Crystal  Theory  Remark  Conduction band offset of β-Al₁.₅In₀.₅O₃ with respect to β-Al₀.₅In₀.₅GaO₃ [eV]
β-Al0.5In0.5GaO3/β-Al1.5In0.5O3 on β-Ga2O3(001)  an ML model of a dielectric-dependent hybrid + spin-orbit coupling  this method failed a lab check  0.84